Estimated by a model fitted to DFT

ML-estimated r2SCAN+rVV10 predicts that Ag(111) on a WO2(111) substrate (remark: this method has passed no lab check, and failed one on pairs that react) has a work of separation W_sep of 1.21 J m-2.

ML-estimated r2SCAN+rVV10 predicts that ZrB2(10-11) [P6/mmm] with a Ru(10-11) [P6_3/mmc] overlayer has a work of separation W_sep of 4.57 J m-2.

ML-estimated r2SCAN+rVV10 predicts that Fd-3m Gd2Ti2O7(110) on Fm-3m Li2Se(110) has a work of separation W_sep of 0.8 J m-2.

ML-estimated r2SCAN+rVV10 gives TeO2(100) [P4_12_12] with a Ni(111) [Fm-3m] overlayer (remark: this method failed a lab check: work of separation) a work of separation W_sep of 0.98 J m-2.